Wherever a method is named below, the value is a machine-learned estimate of what it would give, not a calculation or measurement. Some random noise has been added.

What does ML-HSE06 give for the defect-pair binding energy of the Cu interstitial next to In at a site normally held by Si in silicon (remark: all defects neutral)? 1.1 eV.
Property: defect binding energy (pair and separate parts all uncharged, positive means bound); system: the Cr-on-Ge substitution immediately neighbouring substitutional S on the O site in quartz-type GeO2; ML-HSE06 value: 0.94 eV.
For a system consisting of one S atom in an interstitial position where HfGe meets Si(001) (remark: an idealized interface), the ML-r2SCAN best-site segregation energy (interface minus semiconductor interior) is about -2.82 eV.
With exchange and correlation described by ML-HSE06, the binding energy for the 1NN complex of Al at an interstitial site with one Sb atom in place of a host O atom in Si2N2O (Cmc21) (remark: all defects neutral) is about 4.5 eV.
Entry for the W interstitial at the interface of Si(001) with an overlayer of MoN (remark: an idealized interface): ML-r2SCAN dopant segregation energy (best interface site relative to the semiconductor interior, negative if the interface is preferred) = -1.93 eV.
Going by ML-r2SCAN, the interfacial work of separation (both surfaces relaxed, impurity retained by the one that binds it more strongly) for a layer of Pt(001) on a substrate of C54-type TiSi2(001) with 6.8e14 Mn atoms per square centimetre sandwiched between them (remark: not checked against measurements) should be about 4.39 J/m2.
In this work, the attachment energy (one extra neutral interstitial joining a neutral cluster, positive if bound) for silicon containing a single Ru interstitial attached to a cluster of one Be substituted next to a vacancy at the ML-HSE06 level is 4.3 eV.
The segregation energy (final minus initial energy as the dopant leaves the semiconductor interior for the best interface site) for S at a site normally held by Si at the interface of Si(001) with an overlayer of Sn (remark: an idealized interface), according to ML-r2SCAN, is -2.33 eV.
[ML-r2SCAN] The work of adhesion (energy per area to part the interface into relaxed surfaces, leaving the impurity where the energy is lower) for the Pt(111)-on-Ni2B(101) (CuAl2 structure) interface carrying an amount of Cl equivalent to 0.93 ML (remark: not checked against measurements) is 1.4 J/m².
Within the ML-r2SCAN+rVV10 approximation, the relaxed work of separation (impurity left on the energetically preferred surface) for a film of AgMg(110) on Mg-ended MgB2(0001) (aluminium diboride structure) with 6.7e14 atoms/cm² of F at the interface (remark: this method has passed no lab check, and failed one on pairs that react) takes the value 1.2 J/m².
As for a single Cr interstitial placed at the Al-on-SiGe(001) interface (remark: an idealized interface), the segregation energy per dopant atom with ML-r2SCAN comes out at -2.7 eV.
Density functional theory with ML-r2SCAN puts the relaxed work of separation (impurity left on the energetically preferred surface) for the Cu(111)/rock salt-type ZrC(001) interface with 3.0 atoms/nm² of F (remark: not checked against measurements) at about 1.2 J/m2.
The ML-r2SCAN number for the relaxed work of separation (cost per unit area of detaching the film, with the impurity on the more favourable face) of Hf-ended orthorhombic perovskite-type SrHfO3(101) covered first with 1.1e15 S atoms per square centimetre and then with CuPd(110) (remark: not checked against measurements) is 0.2 J/m².
In the ML-HSE06 description of interstitial Co paired with a single Au interstitial at nearest-neighbour distance in bixbyite Sc2O3, the association energy (energy released on pairing, with all species neutral) is about 3.4 eV.
As for a layer of Sn(100) on a substrate of CuAl2-type Ni2B(101) with Cl at 8.8 atoms per nm² sandwiched between them (remark: this method has passed no lab check, and failed one on pairs that react), the relaxed work of adhesion with ML-r2SCAN+rVV10 comes out at 1.0 J/m2.
